# Approximate values from a learned model for known or invented materials

## As3PSi2Zn2 (C2, no. 5), As vacancy defect
ML-DD-RSH-CAM results
remark: further charges may be stable
transition level above valence band (+1/0): 0.6 eV

## Hf5O12Rb2Tl2 (P-3, no. 147), O vacancy defect
ML-HSE06 results
remark: further charges may be stable
transition level above valence band (+1/0): 2.6 eV

## AlN3Sr3 (P2_1/c, no. 14), native N interstitial
ML-r2SCAN with HSE06 band edges results
remark: further charges may be stable
transition level above valence band (+1/0): 1.0 eV

## Al2Ge2O7 (C2/c, no. 15), Sb atom occupying a Ge lattice site
ML-r2SCAN with HSE06 band edges results
remark: further charges may be stable
transition level above valence band (+1/0): 3.7 eV

## CsCuO (Pnma), Cu on Cs's site
ML-HSE06 results
remark: further charges may be stable
transition level above valence band (+1/0): 0.2 eV

## SrFe4O7 (C2/c), Cl on O's site
ML-DD-RSH-CAM results
remark: further charges may be stable
transition level above valence band (+1/0): 4.2 eV

## AsLi5O (Ama2, no. 40), N atom occupying an O lattice site
ML-HSE06 results
remark: further charges may be stable
transition level above valence band (+1/0): 0.0 eV

## TiAs2O7 (C2/c), W on Ti's site
ML-HSE06 results
remark: further charges may be stable
transition level above valence band (+1/0): 3.6 eV